These calculated values have been blurred a little, so none is exact

Formula; Symmetry; System; Functional; Remark; Result
monoclinic hafnium oxide; No. 14; magnesium atom occupying a hafnium lattice site complexed with an aluminum atom occupying a hafnium lattice site; approximate HSE06; "the host may rearrange around Al_Hf–Mg_Hf(0); the host may rearrange around Al_Hf–Mg_Hf(-1)"; acceptor ionization energy (0/-1) 0.63 eV
wurtzite GaN; P63mc; Ca on Ga's site next to interstitial H; approximate HSE06; -; association energy (positive means attraction) for Ca_Ga⁰ + Hᵢ⁺¹ → (Ca_Ga–Hᵢ)⁺¹ 0.96 eV